Estimated by a model fitted to DFT

Crystal & Space group & System & Functional & Remark & Result \\
\hline
monoclinic ZrO2 & - & Sc–P complex (Sc_Zr–P_Zr) & estimated HSE06 & - & binding energy of the complex for (P_Zr-Sc_Zr)^{+} from P_Zr^{+} + Sc_Zr^{0} (energy cost of separating the pair) 0.53 eV \\
4H-SiC & No. 186 & Cl–Be complex (Cl_Si–Be_Si) & ML-predicted HSE06 & shallow levels aren't counted & (0/+) donor level above the valence band 1.47 eV \\
HfSiO4 & No. 141 & Be–As complex (Be_Si–As_O) & surrogate HSE06 & shallow levels aren't counted & (2-/-) double acceptor level below the conduction band 3.18 eV \\
monoclinic HfO2 & P21/c & Mo on Hf's site next to a vacancy of O & estimated HSE06 & shallow levels aren't counted & acceptor ionization energy (-/0) 4.45 eV \\
wurtzite GaN & - & Fe–Sc complex (Fe_i–Sc_Ga) & ML-estimated HSE06 & - & binding energy of the complex for (Sc_Ga-Fe_i)^{3+} from Sc_Ga^{0} + Fe_i^{3+} (energy cost of separating the pair) 0.22 eV \\
θ-Al2O3 & No. 12 & interstitial S (S_i) diffusion, q=+2 & ML-predicted r²SCAN & - & migration barrier 0.73 eV \\
c-In2O3 & - & Cr–C complex (Cr_i–C_In) & ML-predicted HSE06 & - & binding energy of the complex for (C_In-Cr_i)^{3+} from C_In^{+} + Cr_i^{2+} (energy cost of separating the pair) 1.09 eV \\
diamond-cubic Si & No. 227 & Cu–vacancy pair moving on the Si sublattice, q=0 & ML-r²SCAN & - & migration barrier 1.04 eV \\